Within ML-r2SCAN meta-GGA, the amorphous SiO$_{2}$/HfO$_{2}$ interface modified by an oxide layer of 75 at.% Ta and 25 at.% Nb on a cation basis (remark: a learned potential made the glass; this method failed a lab check; the HfO2 is largely crystalline) is found to have a V$_{t}$ shift of -0.207 V.
the amorphous SiO$_{2}$/HfO$_{2}$ interface modified by an oxide layer of 75 at.% Tb and 25 at.% Tc on a cation basis was studied in ML-r2SCAN meta-GGA (remark: a learned potential made the glass; this method failed a lab check; the HfO2 is largely crystalline), where its V$_{t}$ shift equals -0.350 V.
Within ML-r2SCAN meta-GGA, the a-SiO$_{2}$/a-HfO$_{2}$ interface with TeO_x interlayer (Te dose 3.6×10¹⁴ cm⁻²) (remark: a learned potential made the glass; this method failed a lab check; the HfO2 is largely crystalline) is found to have a V$_{t}$ shift of -0.913 V.
Within ML-r2SCAN meta-GGA, amorphous SiO2/HfO2 with an oxide layer of 75% Yb and 25% Nd (remark: a learned potential made the glass; this method failed a lab check; the HfO2 is largely crystalline) is found to have a V$_{t}$ shift of -0.349 V.
Within ML-r2SCAN meta-GGA, the amorphous SiO$_{2}$/HfO$_{2}$ interface modified by an oxide layer of 75 at.% Zr and 25 at.% Te on a cation basis (remark: a learned potential made the glass; this method failed a lab check; the HfO2 is largely crystalline) is found to have a V$_{t}$ shift of -0.308 V.
Within ML-r2SCAN meta-GGA, the amorphous SiO$_{2}$/HfO$_{2}$ interface modified by an oxide layer of 75 at.% Ba and 25 at.% La on a cation basis (remark: a learned potential made the glass; this method failed a lab check; the HfO2 is largely crystalline) is found to have a V$_{t}$ shift of -1.213 V.
amorphous SiO2/HfO2 with an oxide layer of 75% Sr and 25% Ce was studied in ML-r2SCAN meta-GGA (remark: a learned potential made the glass; this method failed a lab check; the HfO2 is largely crystalline), where its V$_{t}$ shift equals -0.912 V.
Within ML-r2SCAN meta-GGA, the amorphous SiO$_{2}$/HfO$_{2}$ interface modified by an oxide layer of 75 at.% Mg and 25 at.% Hg on a cation basis (remark: a learned potential made the glass; this method failed a lab check; the HfO2 is largely crystalline) is found to have a V$_{t}$ shift of -0.622 V.
the amorphous SiO$_{2}$/HfO$_{2}$ interface modified by an oxide layer of 50 at.% Po and 50 at.% Nd on a cation basis was studied in ML-r2SCAN meta-GGA (remark: a learned potential made the glass; this method failed a lab check; the HfO2 is largely crystalline), where its V$_{t}$ shift equals -0.779 V.
Within ML-r2SCAN meta-GGA, the amorphous SiO$_{2}$/HfO$_{2}$ interface modified by an oxide layer of 75 at.% Sn and 25 at.% Pr on a cation basis (remark: a learned potential made the glass; this method failed a lab check; the HfO2 is largely crystalline) is found to have a V$_{t}$ shift of -0.182 V.
Within ML-r2SCAN meta-GGA, the amorphous SiO$_{2}$/HfO$_{2}$ interface modified by an oxide layer of 50 at.% Al and 50 at.% B on a cation basis (remark: a learned potential made the glass; this method failed a lab check; the HfO2 is largely crystalline) is found to have a V$_{t}$ shift of 0.027 V.
Within ML-r2SCAN meta-GGA, the amorphous SiO$_{2}$/HfO$_{2}$ interface modified by an oxide layer of 75 at.% Ca and 25 at.% Ga on a cation basis (remark: a learned potential made the glass; this method failed a lab check; the HfO2 is largely crystalline) is found to have a V$_{t}$ shift of -0.661 V.